# Neural-network predictions for materials that may not exist

crystal  space group  method  remark  highest zone-center phonon frequency [cm⁻¹]
silver thiogallate (AgGaS<sub>2</sub>)  No. 122  ML-DFT-r2SCAN  without LO-TO splitting  361
O7 Se1 Te2  No. 2  ML-DFT-r2SCAN  without LO-TO splitting  915
thulium sesquisulfide (Tm<sub>2</sub>S<sub>3</sub>)  No. 10  ML-r2SCAN+rVV10  without LO-TO splitting  340
C4 Hf1 Ta3  No. 166  ML-DFT-r2SCAN  without LO-TO splitting  691
Tl3VSe2S2  Fmm2  ML-r2SCAN+rVV10  without LO-TO splitting  448
Si16OsC17  P-1  ML-r2SCANh  without LO-TO splitting  983
Ba1 Cl1 F13 Rb4 V2  No. 5  ML-DFT-r2SCAN  without LO-TO splitting  637
Ag5 Al1 F8  No. 82  ML-DFT-r2SCAN  without LO-TO splitting  620
Mg3CdIn8S16  P-1  ML-r2SCAN+rVV10  without LO-TO splitting  372
KMnHP3O10  C2/c  ML-r2SCAN+U  without LO-TO splitting  1579
Ba4CaTe5  R-3m  ML-r2SCAN+rVV10  without LO-TO splitting  171
C2 Co1 O6 Sr2  No. 61  ML-r2SCAN0  without LO-TO splitting  1508